Approximate values: calculated results with some random noise added.

If you need the CBO (GaSb − InS) for F-43m GaSb(110) on Pnnm InS(010), approximate r2SCAN+rVV10 with HSE06 band edges gives -0.14 eV.
Approximate r2SCAN+rVV10 with HSE06 band edges | monoclinic GdNbO₄ (110) on top of rhombohedral CaSnF₆ (011̄2) (remark: 4f levels left out) | CBO (GdNbO₄ − CaSnF₆) | about 1.49 eV
Note on monoclinic Nb₂O₅ (100) on top of orthorhombic Ge₂ON₂ (110): CBO (Nb₂O₅ − Ge₂ON₂) with approximate r2SCAN+rVV10 with HSE06 band edges is -0.70 eV.
What does approximate r2SCAN+rVV10 with HSE06 band edges give for the CBO (CdS − Al₂O₃) of hexagonal CdS (0001)A on top of rhombohedral Al₂O₃ (0001)? -5.6 eV.
For the CBO (PbSe − Er₂O₂Se) of cubic PbSe (111) on top of trigonal Er₂O₂Se (0001) (remark: 4f levels left out), approximate r2SCAN+rVV10 with HSE06 band edges yields about -2.5 eV.
The CBO (PbZrO₃ − BaTiO₃) that approximate r2SCAN+rVV10 with HSE06 band edges assigns to orthorhombic PbZrO₃ (001) on top of rhombohedral BaTiO₃ (112̄0) is 1.85 eV.
For the CBO (Sc₄C₃ − HfZrO₄) of I-43d Sc4C3(100) on P-1 HfZrO4(001) [baddeleyite (001)], approximate r2SCAN+rVV10 with HSE06 band edges yields -0.61 eV.
Going by approximate r2SCAN+rVV10 with HSE06 band edges, the CBO (Lu₂O₃ − Dy₂O₃) for C-type Lu₂O₃ (110) on top of C-type Dy₂O₃ (110) (remark: 4f levels left out) should be about 0.09 eV.
The value we adopt for the approximate r2SCAN+rVV10 with HSE06 band edges CBO (P − AgCl) of orthorhombic P (010) on top of cubic AgCl (110) is about -0.7 eV.
With the approximate r2SCAN+rVV10 with HSE06 band edges functional, the CBO (Sm₂O₂Se − MgSiN₂) for trigonal Sm₂O₂Se (011̄1) on top of orthorhombic MgSiN₂ (100) (remark: 4f levels left out) works out to about -1.15 eV.
Our approximate r2SCAN+rVV10 with HSE06 band edges estimate of the CBO (ThCu₂P₂ − BaSiF₆) for trigonal ThCu₂P₂ (0001) on top of rhombohedral BaSiF₆ (112̄0) is about -3.8 eV.
